Wherever a method is named below, the value is a machine-learned estimate of what it would give, not a calculation or measurement. Some random noise has been added.

If ML-HSE06 is used for the first-neighbour pair formed by one N atom in place of a host O atom and the N-on-O substitution in polar orthorhombic HfO2, the resulting binding energy (drop in energy from two distant neutral defects to one neutral pair) is -0.09 eV.
The short answer is that the ML-HSE06 defect-defect binding energy for P substituting for S next to Ta at a site normally held by Zn in zinc-blende ZnS (remark: all defects neutral) is 3.9 eV.
When a vacancy left by a missing O atom directly beside the In_Zr substitutional defect in monoclinic ZrO2 is treated with ML-HSE06, the defect binding energy (pair and separate parts all uncharged, positive means bound) is about 3.96 eV.
For the complex binding energy (sum of the two neutral formation energies minus that of the neutral pair) of Se occupying one O site in the first coordination shell of the Cl interstitial in β-Ga2O3, ML-HSE06 yields -0.65 eV.
The pairing energy (isolated neutral defects minus neutral pair, positive if bound) obtained with ML-HSE06 for a single Cu atom replacing Ga as a nearest neighbour of a vacancy on the P sublattice in GaP (F-43m) is 2.2 eV.
In ML-HSE06, the pair binding energy (energy of the isolated neutral defects minus that of the neutral pair) associated with a vacancy on the Si sublattice with one Nb atom in place of a host Zr atom as its nearest neighbour in ZrSiO4 is 4.5 eV.
For the nearest-neighbour configuration of a single Se atom replacing O and the Ca_Si substitutional defect in orthorhombic Si2N2O, the ML-HSE06 binding energy (neutral pair relative to its separate neutral parts, positive if bound) is 1.9 eV.
Within the ML-HSE06 approximation, the binding energy (cost of moving the two defects far apart, all species neutral) for the Au_i defect adjacent to the vanadium interstitial in Al2O3 (C2/m) takes the value about 2.17 eV.
This section concerns hafnon, HfSiO4 with substitutional C on the Si site sitting right next to substitutional Cd on the Si site, whose defect binding energy (pair and separate parts all uncharged, positive means bound) in ML-HSE06 is 0.32 eV.
Note that the ML-HSE06 binding energy (neutral pair relative to its separate neutral parts, positive if bound) for a single Zn atom replacing Sc and the B interstitial side by side in Sc2O3 is about 5.6 eV.
This section concerns the Sb-on-B substitution next to the Sc-on-B substitution in cubic BN, whose binding energy (energy released when two neutral defects form a neutral pair) in ML-HSE06 is -0.1 eV.
With ML-HSE06, the pairing energy (isolated neutral defects minus neutral pair, positive if bound) for Mo occupying one La site and the V_Al defect in adjacent positions in the rhombohedral LaAlO3 lattice is 2.4 eV.
For a system consisting of the In-on-Al substitution immediately neighbouring the La vacancy in LaAlO3 (R-3c), the ML-HSE06 pairing energy (isolated neutral defects minus neutral pair, positive if bound) is -0.2 eV.
In the ML-HSE06 description of Si on the Ga sublattice immediately neighbouring substitutional Y on the In site in crystalline InGaZnO4, with Ga and Zn ordered in rows (remark: all defects neutral), the pair binding energy is about 0.5 eV.
Here the pair binding energy for the S-on-Mo substitution adjacent to the Cu adatom in monolayer MoTe2 (remark: all defects neutral) is given by ML-HSE06 as about 1.82 eV.
In the case of a single Ge atom replacing Zn and the Li interstitial on neighbouring sites in ZnS (F-43m), the binding energy (energy released when two neutral defects form a neutral pair) from ML-HSE06 is 1.1 eV.
The table lists the ML-HSE06 pair binding energy for In0.5Ga0.5As, with In and Ga in alternate (001) planes (the real alloy is mostly random) containing an empty In lattice site and the N_As substitutional defect as nearest neighbours (remark: all defects neutral) as 0.16 eV.
